Approximate values: calculated results with some random noise added.

We consider a pair made of a scandium-on-hafnium substitution and a tantalum-on-hafnium substitution in HfZrO$_4$ (Pc, ordered alloy), for which the approximate HSE06 binding energy (positive if they attract) (between neutral defects) is 3.79 eV.
For the binding energy (positive if they attract) (between neutral defects) for Al on Zr's site next to Si on Zr's site in monoclinic ZrO2 (P21/c), the approximate HSE06 value is about 1.10 eV.
Using approximate HSE06, we find that the binding energy (positive if they attract) (between neutral defects) for a pair made of a boron-on-gallium substitution and a scandium-on-gallium substitution in GaN is 0.21 eV.
When a pair made of a silicon-on-aluminum substitution and a lanthanum vacancy in rhombohedral LaAlO$_3$ (R$\bar{3}$c) (remark: the host may rearrange around Si_Al–v_La(0)) is treated with approximate HSE06, the binding energy (positive if they attract) (between neutral defects) is about 4.8 eV.
For a pair made of a calcium-on-yttrium substitution and hydrogen at an interstitial site in cubic Y$_2$O$_3$, approximate HSE06 gives the binding energy (positive if they attract) (between neutral defects) as about 5.02 eV.
The approximate HSE06 value of the binding energy (positive if they attract) (between neutral defects) for a pair made of an antimony-on-tin substitution and a tin vacancy in rutile SnO$_2$ (P4$_2$/mnm) (remark: the host may rearrange around Sb_Sn–v_Sn(0); Sb_Sn–v_Sn can rearrange into a lower defect; v_Sn(0) can rearrange into a lower defect; the host may rearrange around v_Sn(0); v_Sn can rearrange into a lower defect) is 1.7 eV.
System: a pair made of an indium-on-cadmium substitution and a cadmium vacancy in CdTe; functional: approximate HSE06; binding energy (positive if they attract) (between neutral defects): about 1.14 eV.
Result for B on Ge's site next to interstitial Li in diamond-cubic Ge (Fd-3m), approximate HSE06 level, binding energy (positive if they attract) (between neutral defects): 1.11 eV.
Approximate HSE06 predicts the binding energy (positive if they attract) (between neutral defects) for a pair made of a substitutional carbon dopant and iron at an interstitial site in Si to be -0.16 eV.
In approximate HSE06, the binding energy (positive if they attract) (between neutral defects) associated with a pair made of an aluminum-on-gallium substitution and a germanium-on-gallium substitution in β-Ga$_2$O$_3$ is 0.06 eV.
Here the binding energy (positive if they attract) (between neutral defects) for a pair made of a substitutional bismuth dopant and a substitutional gallium dopant in Si is given by approximate HSE06 as 1.2 eV.
Entry for a pair made of a chlorine-on-oxygen substitution and a lanthanum-on-zirconium substitution in monoclinic ZrO$_2$ (P2$_1$/c): approximate HSE06 binding energy (positive if they attract) (between neutral defects) = about 5.3 eV.
The value we adopt for the approximate HSE06 binding energy (positive if they attract) (between neutral defects) of a pair made of a sodium-on-magnesium substitution and hydrogen at an interstitial site in MgO is about 5.98 eV.
We report the approximate HSE06 binding energy (positive if they attract) (between neutral defects) for a pair made of an aluminum-on-gallium substitution and an iron-on-gallium substitution in GaN as about 0.21 eV.
Turning to Sn on Si's site next to Zr on Si's site in alpha-quartz SiO2 (P3221), the approximate HSE06 binding energy (positive if they attract) (between neutral defects) amounts to -0.34 eV.
At the approximate HSE06 level, the binding energy (positive if they attract) (between neutral defects) for a pair made of a boron-on-aluminum substitution and an aluminum vacancy in AlN (remark: B_Al–v_Al can rearrange into a lower defect; v_Al can rearrange into a lower defect) is about 0.95 eV.
The predicted binding energy (positive if they attract) (between neutral defects) for a pair made of a calcium-on-zirconium substitution and a lanthanum-on-zirconium substitution in m-ZrO$_2$ (remark: the host may rearrange around Ca_Zr–La_Zr(0); the host may rearrange around Ca_Zr(0)), using approximate HSE06, is 0.6 eV.
Within the approximate HSE06 approximation, the binding energy (positive if they attract) (between neutral defects) for a pair made of an oxygen-on-phosphorus substitution and a phosphorus vacancy in InP (remark: the host may rearrange around O_P–v_P(0)) takes the value 1.5 eV.
